Estimated by a model fitted to DFT

Calculations on hexagonal Pm(0001) deposited on orthorhombic ZrSi2(001) with ML-r2SCAN+rVV10 yield a work of separation of 2.7 J/m².
Calculations on Pm-3m Ti3AlC(100) on Im-3m Mo(100) with ML-r2SCAN+rVV10 yield a work of separation of 4.5 J/m².
With ML-r2SCAN+rVV10, we obtain for P63/mmc Zr(10-10) on F-43m GaN(110) (remark: this method failed a lab check: work of separation) a work of separation of 3.2 J/m².
Calculations on P3121 GaPO4(0001) on Pnnm CaBr2(110) with ML-r2SCAN+rVV10 yield a work of separation of 0.7 J/m².
With ML-r2SCAN+rVV10, we obtain for tetragonal PbBrF(001) deposited on hexagonal InGaO3(11-20) a work of separation of 0.5 J/m².
With ML-r2SCAN+rVV10, we obtain for Cmcm BaCu4S3(010) on Fm-3m NaCl(100) a work of separation of 0.4 J/m².
Calculations on cubic Al(111) deposited on tetragonal TaNi2(112) with ML-r2SCAN+rVV10 yield a work of separation of 4.5 J/m².
With ML-r2SCAN+rVV10, we obtain for hexagonal NbSi2(10-10) deposited on orthorhombic Pb2OClF(111) (remark: this method failed a lab check: work of separation) a work of separation of 1.4 J/m².